Estimated by a model fitted to DFT

| Compound | Symmetry | Case | Theory | Result |
|---|---|---|---|---|
| zinc-blende ZnS | - | Sn on the Zn site paired with a Zn vacancy, q = -2 | surrogate r2SCAN | activation energy for migration 1.55 eV |
| CdTe | F-43m | P interstitial, q = -1, zinc-blende | ML-predicted r2SCAN | migration barrier 0.77 eV |
| SiC | F-43m | vacancy-mediated Sn diffusion, 3C, on Si's site, paired with a vacancy of Si, charge 0 | ML-predicted r2SCAN | diffusion barrier 5.72 eV |
| SiO2 | - | interstitially diffusing Ag, q = +2, α-quartz | ML-predicted r2SCAN | activation energy for migration 0.2 eV |
| Ag | - | Pt_Ag + V_Ag complex, fcc | estimated r2SCAN | migration barrier 0.89 eV |
| C | - | Mo_C–V_C complex, q = -2, diamond-cubic | surrogate r2SCAN | migration enthalpy 7.77 eV |
| fcc Rh | - | In on Rh moving with a neighbouring V_Rh | estimated r2SCAN | migration energy 2.07 eV |
| tetragonal SrTiO3 | - | Cl_O with a neighbouring V_O in the +1 charge state | ML-HSE06 | migration barrier 1.96 eV |
| BN | - | Se interstitial in the 0 charge state, hexagonal | ML-r2SCAN | hopping barrier for long-range diffusion 0.13 eV |
| TaC | Fm-3m | Re on the Ta site paired with a Ta vacancy, rock-salt | estimated r2SCAN | migration enthalpy 4.97 eV |
| fcc Ir | Fm$\bar{3}$m | vacancy-assisted diffusion of substitutional vanadium on Ir sites | surrogate r²SCAN | migration barrier 2.29 eV |
| wurtzite GaN | - | vacancy-assisted Te on N sites (with V_N) in charge state +2 | ML-r2SCAN | energy barrier for diffusion (excluding formation) 4.22 eV |